# Neural-network predictions for known or invented materials (not first-principles results)

Calculations on Ta2Cd17 [#166] with ML-r2SCAN yield a second-order elastic constant C12 of 54 GPa.
With ML-r2SCAN, we obtain for AgAl4 [#139] a second-order elastic constant C12 of 67 GPa.
With ML-r²SCAN+rVV10, we obtain for Cs2Pt3USe6 [#69] a second-order elastic constant C12 of 21 GPa.
With ML-r2SCAN, we obtain for Ti9GeMo2N11 [#12] a second-order elastic constant C12 of 160 GPa.
With ML-r2SCAN, we obtain for Ag2HgGeTeS3 [Cm] a second-order elastic constant C12 of 29 GPa.
Calculations on Cr3Rh4 [#12] with ML-r2SCAN yield a second-order elastic constant C12 of 128 GPa.
With ML-r2SCAN, we obtain for YRhZn [#62] a second-order elastic constant C12 of 85 GPa.
Calculations on trichromium tetroxide (Cr3O4) [#12] with ML-r2SCAN yield a second-order elastic constant C12 of 113 GPa.
Calculations on Ti5V3Sn2Pd2 [P1] with ML-r2SCAN yield a second-order elastic constant C12 of 99 GPa.
With ML-r2SCAN, we obtain for Y3Mg4NbV2Cd2 [#123] a second-order elastic constant C12 of 29 GPa.
With ML-r2SCAN, we obtain for ThWGe2 [#62] a second-order elastic constant C12 of 98 GPa.
Calculations on TaTe [#221] with ML-r²SCAN+rVV10 yield a second-order elastic constant C12 of 61 GPa.
Calculations on Cr4Ga3Si [R3] with ML-r2SCAN yield a second-order elastic constant C12 of 45 GPa.
Calculations on Na8H10Cs2O10 [#144] with ML-r²SCAN+rVV10 yield a second-order elastic constant C12 of 21 GPa.
Calculations on K4HfO4 [#108] with ML-r2SCAN yield a second-order elastic constant C12 of 27 GPa.
With ML-r2SCAN, we obtain for Sc5HfAl4 [#123] a second-order elastic constant C12 of 68 GPa.
Calculations on Y4PtAg3 [#123] with ML-r2SCAN yield a second-order elastic constant C12 of 62 GPa.
With ML-r2SCAN, we obtain for Co5Os [#12] a second-order elastic constant C12 of 180 GPa.
Calculations on NbNi2B2 [I4/mmm] with ML-r2SCAN yield a second-order elastic constant C12 of 208 GPa.
Calculations on CdHf(BO3)2 [#148] with ML-r2SCAN yield a second-order elastic constant C12 of 131 GPa.
With ML-r2SCAN, we obtain for TaSi [#141] a second-order elastic constant C12 of 157 GPa.
Calculations on Pr3Hf2O7Cl3 [#4] with ML-r2SCAN yield a second-order elastic constant C12 of 74 GPa.
Calculations on AgGa [Pm-3] with ML-r2SCAN yield a second-order elastic constant C12 of 73 GPa.
Calculations on In2GaNi18Sb3 [P-42m] with ML-r2SCAN yield a second-order elastic constant C12 of 137 GPa.
Calculations on FeTi6SbO16 [#47] with ML-r²SCAN+U yield a second-order elastic constant C12 of 121 GPa.
Calculations on Zr3W2C4 [#164] with ML-r2SCAN yield a second-order elastic constant C12 of 144 GPa.
With ML-r²SCAN+rVV10, we obtain for Sc12NbIr3Se6S5 [#166] a second-order elastic constant C12 of 62 GPa.
With ML-r2SCAN, we obtain for SrBiPtGe2 [C2/m] a second-order elastic constant C12 of 47 GPa.
Calculations on Li8Gd7LuTe16 [#12] with ML-r2SCAN yield a second-order elastic constant C12 of 19 GPa.
With ML-r²SCAN+rVV10, we obtain for Sr4Ga3Ni8Ge2As4 [#187] a second-order elastic constant C12 of 63 GPa.
Calculations on Cs2KRb3Au6O6 [#44] with ML-r²SCAN+rVV10 yield a second-order elastic constant C12 of 24 GPa.
With ML-r2SCAN, we obtain for S2AgGa2 [P4/mbm] a second-order elastic constant C12 of 46 GPa.